monoclinic Mg2(CH2O2N)(BO3) (space group C2); ML-r²SCAN+rVV10; hole mass: 10.7 m_e
monoclinic Cs8Na2V2Fe2S13 (space group P2_1/m); ML-r²SCAN+rVV10, averaged at 300 K; mean hole mass: 8.9 mₑ
monoclinic Ti2InGaP2Se10 (space group Cc); ML-r²SCAN+rVV10; hole mass: 2.82 m_e
monoclinic TlMoO5 (space group P2_1/m); ML-r²SCAN+U; hole mass: 6.9 m_e
K2BiPaO6 (space group P23); ML-r2SCAN; hole mass: 3.23 m_e
triclinic Pb3ZrO5 (space group P-1); ML-r²SCAN+U; hole mass: 1.59 m_e
monoclinic C10H6Br2O2 (space group P2_1/c); ML-r²SCAN+rVV10; hole mass: 4.8 m_e
tetragonal C12H36Cl2P4W (space group I-42m); ML-r²SCAN+rVV10; hole mass: 23.8 m_e
orthorhombic WCr2Si6 (space group C222); ML-r2SCAN; hole mass: 0.83 m_e
Rb3Tl2Cl9 (space group R-3c); ML-r²SCAN+rVV10; hole mass: 2.51 m_e
monoclinic BiMoHfO6 (space group P2_1/c); ML-r²SCAN+U; hole mass: 4.0 m_e
monoclinic PrGd3S6 (space group P2_1/m); ML-r2SCAN; hole mass: 0.82 m_e
trigonal Al3H2KBr5O5 (space group P-3m1); ML-r²SCAN+rVV10; hole mass: 2.99 m_e
orthorhombic YAg3S3 (space group Pnma); ML-r2SCAN; hole mass: 0.97 m_e
rhombohedral SbBrClF (space group R3m); ML-r²SCAN+rVV10; hole mass: 2.12 m_e
Ra2CaPuO6 (space group P-1); ML-r²SCAN+U; hole mass: 8.1 m_e
orthorhombic InNbB2O6 (space group Pmn2_1); ML-r2SCAN; hole mass: 2.17 m_e
triclinic C24H28B2CaN16O2 (space group P-1); ML-r²SCAN+rVV10; hole mass: 14.3 m_e
UOIBr2 (space group C2/m); ML-r²SCAN+rVV10; hole mass: 2.18 m_e
tetragonal YAgOTe (space group P4/nmm), carriers: both; ML-HSE06 with spin-orbit coupling where it matters, averaged at 300 K, over all directions; mean hole mass in HSE06: 0.45 mₑ
monoclinic Mg6ZnCoO8 (space group Pc); ML-r²SCAN+U; hole mass: 7.5 m_e
Ba2SrMn3Sn3O12 (space group Cmc21); ML-r²SCAN+U; hole mass: 7.0 m_e
monoclinic SrBeOS (space group P2_1/m); ML-r2SCAN; hole mass: 1.04 m_e
orthorhombic Na2SrCu(NO2)6 (space group Fmmm); ML-r2SCAN; hole mass: 3.6 m_e
cubic Y2HgO4 (space group Fd-3m); ML-r2SCAN; hole mass: 1.75 m_e
monoclinic Sc2GeTe4 (space group C2/m); ML-r2SCAN; hole mass: 0.36 m_e
tetragonal Y5AgS8 (space group I-4); ML-r²SCAN+rVV10; hole mass: 1.29 m_e
cubic Ti3V10O16 (space group Pm-3n); ML-r²SCAN+U; hole mass: 8.9 m_e
monoclinic FrLa(CO3)2 (space group C2/c); ML-r2SCAN; hole mass: 4.2 m_e
monoclinic Na3InO3 (space group P2_1/c); ML-r²SCAN, averaged at 300 K, over all directions; mean hole mass: 10.7 mₑ
monoclinic C16H8I2N2O2 (space group P2_1/c); ML-r²SCAN+rVV10; hole mass: 4.2 m_e
Li6Ta2V3F28 (space group P-1); ML-r²SCAN+rVV10; hole mass: 34 m_e